Task: estimate the ML-r2SCAN+rVV10 result for the (0001) surface of Hf₆K₂P₃Se₆ in P3̄1m, No. 162.
Answer: work function 1.50 eV

Q: What does ML-r2SCAN with HSE06 band edges give for the point defect Sb_O in Sb₂P₅O₁₆ in Pc, No. 7 (remark: further charges may be stable)?
A: The transition level above valence band (+1/0) is 1.16 eV.

Task: estimate the ML-r2SCAN+rVV10 with HSE06 band edges result for an Im3̄m Fe(110) contact on C2/c Ba₂ZnO₃(001), fit 2 (remark: this method failed a lab check).
Answer: electron barrier 1.30 eV

Q: What does ML-r2SCAN give for Zn₃Be₂(HPO₄)₂(PO₄)₂·4H₂O in P1̄, No. 2?
A: The bulk modulus is 48.7 GPa.

Q: What does ML-r2SCAN give for Pb₃Os deposited on SiO₂ (remark: a learned potential made the glass; this method failed a lab check)?
A: The effective work function is 3.90 eV.

Task: estimate the ML-r2SCAN result for zirconium rhodium hydride (Zr₃RhH) in P1, No. 1.
Answer: shear modulus 34.2 GPa

Q: What does ML-r2SCAN+rVV10 give for Mo₃Co₃FeCrN₁₂ in C2/m, No. 12?
A: The bulk modulus is 208 GPa.

Q: What does ML-r2SCAN+rVV10 give for Os(0001) bonded to β-NaFeO2-structured MgSiN₂(010) (remark: this method failed a lab check)?
A: The work of separation is 2.30 J/m².